Calculated results with some random noise added

- wurtzite GaN in P63mc, N_i defect next to As substituting for N: approximate HSE06 pair binding energy for a Fermi level at mid-gap -0.39 eV
- GeO2 in P3121, Cl_O–V_O complex [+3], α-quartz: approximate r2SCAN (remark: The guest and the vacancy have formal charges of one sign, so they may repel, and be kept together only by the definition) migration barrier (along [0 0 1]) 2.84 eV
- alpha-quartz SiO2, Sn on Si's site next to interstitial Na: approximate HSE06 energy gain upon Sn_Si(0) + Na_i(+1) → Sn_Si–Na_i(+1) 0.22 eV
- zinc-blende InP, interstitial S [0]: approximate r2SCAN hopping barrier for long-range diffusion (in all three dimensions) 0.47 eV
- Hf0.5Zr0.5O2 in hafnia's polar orthorhombic form, with Hf and Zr in alternate (001) planes, Mg_Hf-Y_Zr complex: approximate HSE06 (remark: the host may rearrange around Mg_Hf–Y_Zr(0); the host may rearrange around Mg_Hf(+1); a lower state of Mg_Hf(+1) may be missing) defect-pair binding energy for Mg_Hf(+1) + Y_Zr(-1) → Mg_Hf–Y_Zr(0) 0.92 eV
- GaAs in F-43m, migration of interstitial Sb, zinc-blende, charge +1: approximate r2SCAN hopping barrier for long-range diffusion (in all three dimensions) 1.3 eV
- θ-Al2O3, N atom occupying an O site beside Mg substituting for Al: approximate HSE06 binding energy with the Fermi level at mid-gap -0.83 eV
- monoclinic HfO2, Ta_Hf substitution beside S substituting for O: approximate HSE06 (remark: S_O–Ta_Hf(+5) may not be converged; the host may rearrange around S_O–Ta_Hf(+5); a level of S_O–Ta_Hf may be missing) thermodynamic +5/+3 level above the valence band 1.05 eV
- rutile SnO2, 1NN complex of a single H interstitial with In on the Sn sublattice: approximate HSE06 +1/0 thermodynamic level (from VBM) 0.36 eV
- silicon, Si atom at an interstitial site beside substitutional Sb on the Si sublattice: approximate HSE06 binding energy, neutral complex from neutral partners 0.78 eV
- SiGe, ordered as zinc blende (the real alloy is random), substitutional B on the Ge site and Sn on the Ge sublattice on neighbouring sites: approximate HSE06 (remark: B_Ge–Sn_Ge(-1) can rearrange into a lower defect; Sn_Ge(0) can rearrange into a lower defect) pair binding energy for a Fermi level at the conduction band's bottom -0.31 eV
- ZrO2, S on O moving with a neighbouring V_O, q = +2, monoclinic: approximate r2SCAN migration barrier (within the (1 0 0) plane) 2.18 eV
- zircon, ZrSiO4, Al at a Si site next to a F atom occupying an O site: approximate HSE06 binding energy (positive if they attract) (Al_Si(0) + F_O(+1) → Al_Si–F_O(+1)) 0.25 eV
- SrTiO3 in I4/mcm, Cl_O–V_O pair carrying total charge +3, tetragonal: approximate HSE06 (remark: The guest and the vacancy have formal charges of one sign, so they may repel, and be kept together only by the definition) energy barrier for diffusion (excluding formation) (in all three dimensions) 0.31 eV
- 4H-SiC, first-neighbour pair formed by a single Si atom replacing C and a single Sc atom replacing Si: approximate HSE06 binding energy associated with Sc_Si(0) + Si_C(0) → Sc_Si–Si_C(0) 0.45 eV
- wurtzite ZnO, tin substituting for zinc beside an indium atom occupying a zinc site: approximate HSE06 E(+2/+1) − E_VBM 2.32 eV
- InGaZnO4 in P2/m, complex of W on the In sublattice and the V_Ga defect at nearest-neighbour separation, an ordered alloy: approximate HSE06 (remark: W_In–v_Ga(0) can rearrange into a lower defect; W_In–v_Ga can rearrange into a lower defect; W_In(+3) may not be converged; the host may rearrange around v_Ga(0); v_Ga can rearrange into a lower defect) binding energy (positive if they attract) (Fermi level at mid-gap) 3.02 eV
- wurtzite AlN, single Si atom replacing Al in the first coordination shell of Si substituting for Al: approximate HSE06 equilibrium binding energy at mid-gap -0.61 eV
- β-Ga2O3, Al on Ga's site next to Mg on Ga's site: approximate HSE06 neutral-state association energy -0.04 eV
- diamond, Li interstitial carrying total charge +1: approximate r2SCAN migration energy (in all three dimensions) 1.77 eV
- SnO, In_int in charge state +1, tetragonal: approximate HSE06 energy barrier for diffusion (excluding formation) (within the (0 0 1) plane) 0.2 eV
- c-In2O3, first-neighbour pair formed by Mg at a site normally held by In and substitutional Al on the In site: approximate HSE06 binding energy for all-neutral constituents 0.09 eV